We used a machine-learned model to estimate what the named method would give for every value below; these are not calculations or measurements. Some random noise has been added.

The entry for an extra Ti atom between lattice sites at the plane of contact between Ni₂P and Ge(111) (remark: an idealized interface) records the ML-estimated r²SCAN solute segregation energy (energy with the dopant at its preferred interface site less that with it in the semiconductor) as -4.0 eV.
The bulk-to-interface segregation energy that ML-estimated r²SCAN assigns to a single Co interstitial at the plane of contact between NiGe (MnP type) and Ge(111) (remark: an idealized interface) is -2.1 eV.
Estimated relaxed work of separation (impurity left on the energetically preferred surface) for Cd(0001)/B-terminated HfB₂(0001) with 0.31 ML of H between film and substrate (remark: this method has passed no lab check, and failed one on pairs that react) (ML-estimated r²SCAN+rVV10): 1.4 J m⁻².
In ML-estimated r²SCAN, the work of separation after relaxation associated with the interface between Sb(0001) and B-terminated ScB₂(112̄1) containing 1.1e15 atoms/cm² of Mn (remark: not checked against measurements) is 2.4 J m⁻².
We consider Mn_Ge–Au_i in zinc-blende SiGe (ordered alloy structure), for which the ML-estimated HSE binding energy of the complex (positive = bound) for neutral defects is about 1.6 eV.
